| Compound | Theory | Remark | Effective work function (EWF) [eV] |
|---|---|---|---|
| W$_3$Tc/amorphous HfO$_2$ interface, with 2 O/nm² at the interface | ML-r2SCAN meta-GGA | a learned potential made the glass; this method failed a lab check | 4.11 |
| CdLu/amorphous SiO$_2$ interface | ML-r2SCAN meta-GGA | a learned potential made the glass; this method failed a lab check | 3.44 |
| Ni$_3$Ti/amorphous HfSiO$_4$ interface | ML-r2SCAN meta-GGA | a learned potential made the glass; this method failed a lab check | 4.31 |
| Ta$_3$Ru/amorphous ZrO$_2$ interface | ML-r2SCAN meta-GGA | a learned potential made the glass; this method failed a lab check | 3.96 |
| Ag$_3$Hf/amorphous Al$_2$O$_3$ interface | ML-r2SCAN meta-GGA | a learned potential made the glass; this method failed a lab check | 3.93 |
| Zn$_3$Al/amorphous Al$_2$O$_3$ interface | ML-r2SCAN meta-GGA | a learned potential made the glass; this method failed a lab check | 3.74 |
| CoNi/amorphous HfO$_2$ interface, with 7 O/nm² at the interface | ML-r2SCAN meta-GGA | a learned potential made the glass; this method failed a lab check | 5.49 |
| Mo3W on amorphous Al2O3 | ML-r2SCAN meta-GGA | a learned potential made the glass; this method failed a lab check | 3.97 |